Estimated by a model fitted to DFT

formula & method & work of interfacial separation [J/m²] \\
\hline
Na2Se(111)/TlBiS2(0001) interface & surrogate r2SCAN+rVV10 & 0.3 \\
NiTe2(0001)/CuTe(001) interface & surrogate r2SCAN+rVV10 & 0.37 \\